ML-r2SCAN+rVV10 predicts that glassy Si0.47Al0.29Nb0.24O1.093N0.588 (remark: a learned potential made the glass) has a Young's modulus E of 136 GPa. an ML model of a dielectric-dependent hybrid + spin-orbit coupling predicts that LaGa0.25Sc0.75O3/SrHfO3 on Ba0.5Pb0.5Zr0.5Sn0.5O3(001) (remark: this method failed a lab check) has a VBO (LaGa0.25Sc0.75O3 − SrHfO3) of 0.54 eV.